Estimated by a model fitted to DFT

Within estimated r2SCAN+rVV10, orthorhombic PtGe(101) grown on orthorhombic BaCu₂Se₂(100) (remark: this method failed a lab check: work of separation) is found to have a W_sep of 1.6 J m-2. Within estimated r2SCAN+rVV10, orthorhombic HfSi(001) grown on orthorhombic YSi(111) is found to have a W_sep of 2.1 J m-2. Within estimated r2SCAN+rVV10, cubic Laves phase YPt₂(111) grown on hexagonal GaN(101̄0) (remark: this method failed a lab check: work of separation) is found to have a W_sep of 2.5 J m-2. Within estimated r2SCAN+rVV10, orthorhombic Cd₂GeAs₄(001) grown on cubic LiCl(100) is found to have a W_sep of 0.3 J m-2. Within estimated r2SCAN+rVV10, fcc Cu(110) grown on cubic BaZrO₃(110) (remark: this method failed a lab check: work of separation) is found to have a W_sep of 1.3 J m-2.